The following values are all machine-learning estimates of the named functional's results, rather than calculations or measurements. Some random noise has been added.

Entry for a single niobium adatom as a nearest neighbour of a single palladium atom replacing Te in single-layer MoTe₂: ML-predicted hybrid DFT (HSE06) binding energy (neutral pair relative to its separate neutral parts, positive if bound) = 0.7 eV.
When In on La's site next to interstitial W in hexagonal La2O3 (P-3m1) is treated with ML-predicted hybrid DFT (HSE06), the binding energy E_b (energy released on pairing) for neutral defects is 2.18 eV.
The entry for the interface between Os(0001) and Nb₂O₅(111) containing 1/2 ML of chlorine (remark: this method failed a lab check: a work of adhesion's change between two substrates) records the ML-predicted r²SCAN+rVV10 relaxed separation energy per unit area as 0.3 J m-2.
Within ML-predicted hybrid DFT (HSE06), the full dissociation energy (cost of separating the cluster into a vacancy and individual dopants, all neutral) for the Se2Sb2V complex in diamond-cubic Ge (No. 227) comes to 7.5 eV.
For Sc on Ga's site next to interstitial Fe in zinc-blende GaSb (F-43m), the ML-predicted hybrid DFT (HSE06) pair binding energy for neutral defects (energy released on pairing) is 2.05 eV.
The ML-predicted DFT (r2SCAN) data give the work of separation for an overlayer of In(101) on BaWO₄(001) with 4.8 atoms/nm² of hydrogen at the buried interface (remark: not checked against measurements) as 0.1 J m-2.
We report the ML-predicted hybrid DFT (HSE06) binding energy E_b for neutral pair from neutral constituents (energy released on pairing) for Be on Si's site next to interstitial Cu in zinc-blende SiGe (F-43m, an ordered alloy) as 1.8 eV.
Using ML-predicted DFT (r2SCAN), we find that the segregation energy per atom (most stable interface position minus a position inside the semiconductor) for one carbon atom in an interstitial position in the interfacial region of Hf₅Ge₃/SiGe(110) (remark: an idealized interface) is -2.3 eV.
Applied to a substitutional silicon atom at the junction of a-La₀.₆Al₀.₄O₁.₅ and Ge(001) (remark: an idealized interface; a learned potential made the glass), ML-predicted DFT (r2SCAN) gives the interface segregation energy (referenced to the dopant inside the semiconductor, negative if the best interface site attracts it) as -1.79 eV.
Within the ML-predicted hybrid DFT (HSE06) approximation, the association energy (positive means attraction) for neutral pair from neutral constituents for Cr on Zn's site next to vanadium on Zn's site in zinc-blende ZnS (F-43m) takes the value 1.2 eV.
The entry for Co on Si's site next to interstitial Ru in zinc-blende SiGe (F-43m, an ordered alloy) records the ML-predicted hybrid DFT (HSE06) binding energy of the complex for neutral defects (positive if bound) as 1.8 eV.
For the Cl_O–Bi_O complex in monoclinic zirconium oxide (P21/c), ML-predicted hybrid DFT (HSE06) gives the E_bind (positive = bound) for neutral pair from neutral constituents as about 2.71 eV.
Checked the ML-predicted r²SCAN+rVV10 interfacial work of separation for the CuAu(101)/TaB(111) interface with carbon at an areal density of 12.9 nm^-2 (remark: this method has passed no lab check, and failed one on pairs that react) and got 1.6 J m-2.
Applied to a Se–Cr defect pair (Se_Te–Cr_i) in zinc-blende CdTe, ML-predicted hybrid DFT (HSE06) gives the association energy (energy released on pairing) for neutral pair from neutral constituents as 0.08 eV.
The ML-predicted DFT (r2SCAN) number for the relaxed work of separation (cost per unit area of detaching the film, with the impurity on the more favourable face) of the Mg(0001)/W-terminated WC(0001) stack with hydrogen at an areal density of 10.6 nm^-2 between the layers (remark: not checked against measurements) is about 1.8 J m-2.
